Estimates, from a fitted model

# ML-estimated highest phonon frequency [cm⁻¹]; ML-estimated Debye temperature θ_D [K]
TbCrS3: 373 364
In0.46Ga0.54As: 257 280
SmIO4 [I41/amd]: 755 283
CuH2: 1763 412
Bi2HoS4F: 329 232
Sn2Nd2S7: 346 293
Li2Zn(CO3)2: 1475 514
Ta2V5Si3Pt3: 418 368
TeGe4As4: 274 247
VTl3O4: 787 156
Sr1.9Fe0.1ZnSi2O7: 1012 473
YAuSe: 194 218
K3Nd2La3O9: 562 335
HNa0.08Rb0.92: 679 192
AlCd2SbO6: 762 484
Bi0.8Sb1.2Te3: 154 164
NbTiYO6 [Pbcn, No. 60]: 860 525
Cu3AsO4F3: 943 372
BaMnI9: 196 96.5
Na3SbTe3: 191 154
Ga2AlGe3N7: 880 620
Sr2Fe0.42Ni0.58TeO6: 757 412
Ti4ReH12O: 1823 522
Pd2KCl5: 366 166
MgSeO4: 976 482
Pb3Ga4Be3O15: 828 460
NiMgF4: 574 530
SmZrAsO6: 816 489
NiMg3S4: 370 432
Cs2N3I: 1529 133
BrGaO [P4/nmm, No. 129]: 755 236
WZn3N4: 877 427